According to ML-r2SCAN+rVV10 with HSE06 band edges, trigonal La2O3(0001) covered by Chevrel-phase Mo3Te4(01-12) (remark: this method failed a lab check) has an electron barrier of 3.3 eV.
According to ML-r2SCAN+rVV10 with HSE06 band edges, P63/mmc V2AlC(0001) on I-42d CuGaS2(101) (remark: this method failed a lab check) has an electron barrier of 1.1 eV.
According to ML-r2SCAN+rVV10 with HSE06 band edges, P-3m1 Ta2C(0001) on C2/m Y2Si2O7(010) (remark: this method failed a lab check) has an electron barrier of 2.0 eV.
According to ML-r2SCAN+rVV10 with HSE06 band edges, rhombohedral Al2O3(01-12) covered by cubic Sc3InN(100) (remark: this method failed a lab check) has an electron barrier of 3.2 eV.
According to ML-r2SCAN+rVV10 with HSE06 band edges, hexagonal LaSeF(0001) covered by cubic YH2(111) (remark: this method failed a lab check) has an electron barrier of -0.3 eV.
According to ML-r2SCAN+rVV10 with HSE06 band edges, Pm-3m TiRu(100) on I-43m Ca4Al6O13(100) (remark: this method failed a lab check) has an electron barrier of 0.9 eV.
According to ML-r2SCAN+rVV10 with HSE06 band edges, cubic GaAs(111)A covered by face-centered cubic Rh(110), coincidence cell 3 (remark: this method failed a lab check) has an electron barrier of 0.8 eV.
At the ML-r2SCAN+rVV10 with HSE06 band edges level, trirutile MgSb2O6(101) covered by face-centered cubic Pt(100) (remark: this method failed a lab check) shows an electron barrier of 0.7 eV.
According to ML-r2SCAN+rVV10 with HSE06 band edges, spinel MgSc2S4(110) covered by rutile-type RuO2(100) (remark: this method failed a lab check) has an electron barrier of 1.5 eV.
At the ML-r2SCAN+rVV10 with HSE06 band edges level, orthorhombic perovskite BaTiO3(010) covered by hexagonal Mg(10-11) (remark: this method failed a lab check) shows an electron barrier of 0.1 eV.
At the ML-r2SCAN+rVV10 with HSE06 band edges level, tetragonal AlInAs2(100) [zincblende (110)] covered by hexagonal Zn(0001) (remark: this method failed a lab check) shows an electron barrier of 0.6 eV.
According to ML-r2SCAN+rVV10 with HSE06 band edges, monoclinic Nb2O5(100) covered by cubic Nb3Pt(110) (remark: this method failed a lab check) has an electron barrier of 0.3 eV.